Learned estimates of DFT results for real and hypothetical materials:

Within ML-DFT-r2SCAN, Ce<sub>25</sub>O<sub>30</sub>SeS<sub>19</sub>(001) [No. 79] is found to have a surface energy σ of 0.69 J/m^2. Within ML-r2SCAN+rVV10, the (001) surface of Sr5YWO5NF6 [P1] is found to have a surface energy σ of 0.82 J/m^2. Within ML-DFT-r2SCAN, Mg<sub>3</sub>B<sub>34</sub>C<sub>11</sub>(01-1) [No. 1] is found to have a surface energy σ of 2.58 J/m^2. Within ML-DFT-r2SCAN, Sn<sub>3</sub>Mg<sub>2</sub>(010) [No. 74] is found to have a surface energy σ of 0.44 J/m^2.